Surrogate-model predictions

According to surrogate r2SCAN+rVV10, Pm-3m RuAl(110) on Fd-3m NdPt2(110) has a work of separation (WoS) of 3.4 J/m².
At the surrogate r2SCAN+rVV10 level, P6_3/mcm Zr5Al3C (0001) on P6_3/mcm Zr5Si3 (0001) shows a work of separation (WoS) of 4.1 J/m².
At the surrogate r2SCAN+rVV10 level, Fm-3m DyH2 (111) on Pm-3m TmMg (100) shows a work of separation (WoS) of 1.6 J/m².
At the surrogate r2SCAN+rVV10 level, P6_3/mmc Zr (0001) on Pnma CaSnO3 (010) (remark: this method failed a lab check: work of separation) shows a work of separation (WoS) of 5 J/m².
According to surrogate r2SCAN+rVV10, P6_3/mmc Cr2AlC (10-10) on P6_3/mmc PdTe (10-10) has a work of separation (WoS) of 1.4 J/m².
At the surrogate r2SCAN+rVV10 level, Pnma Sr3GeO (010) on I222 Ag2BaSnS4 (001) shows a work of separation (WoS) of 1.1 J/m².
At the surrogate r2SCAN+rVV10 level, P6/mmm VB2(10-12) on Pm-3m FeNi3(110) shows a work of separation (WoS) of 4.3 J/m².
At the surrogate r2SCAN+rVV10 level, Fm-3m SrS (100) on P6_3/mmc K3As (0001) shows a work of separation (WoS) of 0.3 J/m².
At the surrogate r2SCAN+rVV10 level, Fm-3m Ag (110) on P6_3/mmc TaS2 (0001) shows a work of separation (WoS) of 1.3 J/m².
At the surrogate r2SCAN+rVV10 level, I4/mmm NbGa3 (001) on C2/m Nb6C5 (021) shows a work of separation (WoS) of 3.3 J/m².
According to surrogate r2SCAN+rVV10, Pb(001) on TiSi2(010) (C49 structure) (remark: this method has passed no lab check, and failed one on pairs that react) has an interfacial cleavage energy of 1.3 J/m².
At the surrogate r2SCAN+rVV10 level, Fm-3m Pt (100) on P6_3mc CuI (10-10) (remark: this method failed a lab check: work of separation) shows a work of separation (WoS) of 1.7 J/m².
According to surrogate r2SCAN+rVV10, P-3m1 Ti2O(01-11) on P42/mmc PtS(101) (remark: this method failed a lab check: work of separation) has a work of separation (WoS) of 3.1 J/m².
At the surrogate r2SCAN+rVV10 level, Fd-3m YPt2 (110) on Pm-3m PdCu3 (110) shows a work of separation (WoS) of 3.9 J/m².
At the surrogate r2SCAN+rVV10 level, Pm-3m PdCu3 (100) on P-3m1 CaMg2As2 (0001) (remark: this method failed a lab check: work of separation) shows a work of separation (WoS) of 1.8 J/m².
At the surrogate r2SCAN+rVV10 level, Fm-3m ZrB12(111) on Fm-3m Co2MnAl(111) shows a work of separation (WoS) of 5.2 J/m².